Estimated by a model fitted to DFT

Q: What does surrogate r2SCAN+rVV10 give for Sr(001) in contact with N-terminated MoN(112̄0) (δ-MoN structure) (remark: this method has passed no lab check, and failed one on pairs that react)?
A: The work of separation is 2.12 J/m^2.

Q: What does surrogate r2SCAN+rVV10 give for Sr(111) in contact with Al₂O₃(0001) (corundum structure) (remark: this method failed a lab check: a work of adhesion's change between two substrates)?
A: The work of separation is 1.54 J/m^2.

Q: What does surrogate r2SCAN+rVV10 give for P4/mmm FePt(001) on Pnma ThS2(100) (remark: this method failed a lab check: work of separation)?
A: The work of separation is 2.73 J/m^2.

Task: estimate the surrogate r2SCAN+rVV10 result for P21/c MoO2(100) on R-3m Ba2PCl(0001) (remark: this method failed a lab check: work of separation).
Answer: work of separation 0.91 J/m^2

Task: estimate the surrogate r2SCAN+rVV10 result for Pbam Ru5Si3(110) on P-4m2 HgCdTe2(100) [zincblende (110)] (remark: this method failed a lab check: work of separation).
Answer: work of separation 1.98 J/m^2

Q: What does surrogate r2SCAN+rVV10 give for half-Heusler VFeSb(110) on top of hexagonal MoS₂(0001)?
A: The work of separation is 0.81 J/m^2.

Task: estimate the surrogate r2SCAN+rVV10 result for Ga(010) in contact with PtCoO₂(011̄2) (delafossite structure) (remark: this method has passed no lab check, and failed one on pairs that react).
Answer: work of separation 2.26 J/m^2

Q: What does surrogate r2SCAN+rVV10 give for P63/mmc BaAgP(0001) on F-43m GaSb(111)A?
A: The work of separation is 1.03 J/m^2.

Task: estimate the surrogate r2SCAN+rVV10 result for P63mc AlN(11-20) on Pna21 CdP2(010).
Answer: work of separation 0.73 J/m^2

Task: estimate the surrogate r2SCAN+rVV10 result for orthorhombic GeF₂(100) on top of cubic CaSe(100).
Answer: work of separation 0.52 J/m^2

Q: What does surrogate r2SCAN+rVV10 give for hcp Os(101̄0) on top of fcc Ac(100)?
A: The work of separation is 3.6 J/m^2.

Q: What does surrogate r2SCAN+rVV10 give for α-Al(111) on top of ferroelectric orthorhombic ZrO₂(110) (remark: this method failed a lab check: work of separation)?
A: The work of separation is 1.56 J/m^2.

Task: estimate the surrogate r2SCAN+rVV10 result for cubic YSe(100) on top of cubic AgCl(110) (remark: this method failed a lab check: work of separation).
Answer: work of separation 1.26 J/m^2

Q: What does surrogate r2SCAN+rVV10 give for hcp Os(101̄0) on top of hexagonal Ru(0001)?
A: The work of separation is 6.01 J/m^2.

Task: estimate the surrogate r2SCAN+rVV10 result for Fm-3m Pt(100) on Fm-3m Ca(111).
Answer: work of separation 4 J/m^2

Task: estimate the surrogate r2SCAN+rVV10 result for In(101) in contact with LaGaO₃(100) (orthorhombic perovskite structure) (remark: this method failed a lab check: a work of adhesion's change between two substrates).
Answer: work of separation 0.91 J/m^2

Q: What does surrogate r2SCAN+rVV10 give for Na(110) on Sb2O3(100) (valentinite structure) (remark: this method failed a lab check: a work of adhesion's change between two substrates)?
A: The work of separation is 0.42 J/m^2.

Q: What does surrogate r2SCAN+rVV10 give for hexagonal Mg(101̄0) on top of hexagonal WC(101̄1)?
A: The work of separation is 2.57 J/m^2.

Q: What does surrogate r2SCAN+rVV10 give for tetragonal CuGaS₂(101) on top of cubic SiGe(110)?
A: The work of separation is 1.28 J/m^2.

Q: What does surrogate r2SCAN+rVV10 give for rhombohedral KErS₂(0001) on top of tetragonal Ca₄As₂O(101)?
A: The work of separation is 0.8 J/m^2.

Task: estimate the surrogate r2SCAN+rVV10 result for δ-Ni₂Si(101) on top of cubic RuAl(111).
Answer: work of separation 4.46 J/m^2

Q: What does surrogate r2SCAN+rVV10 give for P63/mmc Na3P(0001) on Fm-3m CdF2(111)?
A: The work of separation is 0.76 J/m^2.

Task: estimate the surrogate r2SCAN+rVV10 result for orthorhombic BaPdS₂(110) on top of SiC(111)B [F4̄3m].
Answer: work of separation 1.29 J/m^2

Q: What does surrogate r2SCAN+rVV10 give for cubic YMg(100) on top of cubic Ba₃SnO(100)?
A: The work of separation is 1.72 J/m^2.